crystal  symmetry  method  static relative permittivity
BaMn(PO4)2  P1  ML-r2SCAN+U and HSE06  10.9
K2Na2IrO4 (potassium sodium iridium oxide)  P21/c  ML-r²SCAN  8.6
K3VSe4 (potassium vanadium selenide)  I-42m  ML-HSE  7.7
Ba3Ge4Te  Pnma  ML-r2SCAN and r2SCAN+rVV10  16.1
K2NaAlO3 (potassium sodium aluminum oxide)  R3  ML-r²SCAN  7.7
Ca7Si3N6F8  C2/m  ML-r2SCANh  12.4
Mn4SiO7SeCl2  P21/m  ML-r2SCAN+U+rVV10 and HSE06  9.2
Lu2Te4O11  C2/c  ML-r²SCAN  21.6
K5NaO2Cl2  Amm2  ML-r2SCAN and r2SCAN+rVV10  8.0
Cd2Zr2Se6 (cadmium zirconium selenide)  R-3  ML-r2SCAN and r2SCAN+rVV10  27.5
BaIF  P4/nmm  ML-r2SCAN and r2SCAN+rVV10  8.3
SrZnS2O8  R-3  ML-r²SCAN  10.4
MgNb6O16 (magnesium niobium oxide)  P-42m  ML-r²SCAN  68
Li5NbO5 (lithium niobium oxide)  I-4  ML-r²SCAN  12.3
Sr3Al2P4 (strontium aluminum phosphide)  Pnnm  ML-r²SCAN  14.1
CSiS  P21/c  ML-r²SCAN  7.2
MgNiOS  P-1  ML-r2SCAN and HSE06  11.6
Pb2TiO4  P4322  ML-r2SCANh  36.1
Na3CaMn2(PO4)3  C2/m  ML-r2SCAN+U, with HSE06's ε∞  10.7
In2MgSe2S2  R-3m  ML-r2SCAN and r2SCAN+rVV10  9.8
CsDy3Se5 (cesium dysprosium selenide)  Pnma  ML-r2SCAN and r2SCAN+rVV10  13.8
Rb2Ni2PtSe4 (rubidium nickel platinum selenide)  Fmmm  ML-r2SCAN and r2SCAN+rVV10  9.9
K7Zn3Sb3Ru2O20  Cmcm  ML-r²SCAN  13.6
In5Sb2As3O20  P3m1  ML-r²SCAN  11.2